Learned estimates of DFT results for possibly hypothetical materials (not calculations).

We ran ML-r2SCAN+rVV10 on a two-layer WGeCl<sub>5</sub> slab (remark: this method failed a lab check) and found that its ideal work of separation is 0.21 J/m^2.
When a neutral C vacancy in GaNbScC in P-6m2, #187 (under carbon-rich conditions) is calculated with ML-r2SCAN, the ΔE<sub>f</sub> is 2.9 eV.